| Formula | Symmetry | Theory | Shear modulus [GPa] |
|---|---|---|---|
| ZrAgIn | P-62m, #189 | ML-DFT-r2SCAN | 47 |
| K2TlGdI6 | P21/c, #14 | ML-DFT-r2SCAN | 5 |
| Cu6GaGe | Pmm2, #25 | ML-DFT-r2SCAN | 52 |
| ScAlSe3 | C2/m, #12 | ML-DFT-r2SCAN | 23 |
| Ta6GeSb | Pm-3, #200 | ML-DFT-r2SCAN | 73 |
| SrNiAl5 | P4/mmm | ML-DFT-r2SCAN | 58 |
| Ga4Fe3Sb2Ir9 | R3m, #160 | ML-DFT-r2SCAN | 72 |
| Mg2InNbN4 | Pmn21, #31 | ML-r2SCAN+rVV10 | 58 |
| CaRhTeO6 | Cm | ML-r2SCAN+U | 52 |
| NaMn2FeO6 | C2/m, #12 | ML-r2SCAN+U | 40 |
| Mg4InGa2 | P63/m, #176 | ML-DFT-r2SCAN | 19 |
| Ba2PN3 | Cmc21 | ML-r2SCAN+rVV10 | 36 |